Surrogate-model predictions

compound	symmetry	system	functional	result
SiC	P63mc	Mg migration by the interstitial mechanism, 4H, charge +2	ML-DFT-r2SCAN	migration barrier 2.49 eV
wurtzite AlN	P63mc	Cd on Al's site next to Zn on Al's site	estimated DFT-HSE06	binding energy of the complex (positive if bound) for p-type limit, EF = Ev 0.06 eV
alpha-quartz silica	-	Ga_{O}–Se_{O} pair	ML-predicted DFT-HSE06	binding energy of the complex (positive if bound) for Ga_{O}••• + Se_{O}× → (Ga_{O}–Se_{O})••• 1.54 eV
monoclinic hafnium oxide	-	Na_{Hf}–Ta_{Hf} pair	ML-DFT-HSE06	binding energy of the complex (positive if bound) for Na_{Hf}′ + Ta_{Hf}• → (Na_{Hf}–Ta_{Hf})× 0.4 eV